Surrogate-model predictions

{"formula": "SiGe", "sg": "F4̄3m", "case": "diffusion of interstitial Ta, ordered zinc-blende, doubly positive", "xc": "surrogate HSE06", "migration barrier [eV]": 2.2}